Estimates, from a fitted model

Columns: ML-estimated index n; ML-estimated band-gap energy [electron volts]; ML-estimated room-temperature thermal conductivity [W/(m K)]
CuZn(SiO3)2, 1.8, 3.28, 4.1
Fe1.969P0.0075As0.0112O3, 2.8, 2.21, 10
Na2Ge0.1Si1.9O5, 1.5, 6.45, 2.6
Mg2K2Se3O12, 1.6, 5.11, 2.0
Br2O4, 2.0, 3.40, 3.2
K0.94Na0.06AlSiO4, 1.5, 7.23, 2.6
AgYW2O8, 2.2, 3.49, 1.9
CuCeTe2ClO6, 2.0, 2.49, 1.6
vacancy-ordered double perovskite PdK2Br6, 2.4, 1.58, 0.77
Ga0.9Ti0.1TaO4, 2.2, 4.38, 3.7
BClEu2N2 (P2_1/m), 2.2, 1.92, 3.6
K2CsTiF6 (Fm-3m), 1.4, 2.92, 1.0
Cd3Te2Cl2, 2.3, 2.57, 0.64
YBaKGe3O9, 1.7, 4.86, 2.0
Ag2Cd3F8, 1.6, 4.28, 1.5
SeO, 2.1, 3.07, 3.7
Na2Lu2Ti3O10, 2.2, 3.43, 1.9
Ti3Na2Rb2La2O11, 2.0, 4.01, 1.3
Rb2Zn2S3O12, 1.6, 6.37, 1.4
Li2PtCl6, 1.9, 2.08, 1.6
MnSb4H16N2O16, 1.7, 3.07, 1.2
N2H12NiBr4O2 (P4_2/mnm), 1.7, 3.49, 1.1
Bi2ScNCl14 (P2_1/c), 1.9, 2.77, 0.61
SrFe3N3O13, 1.9, 2.36, 2.6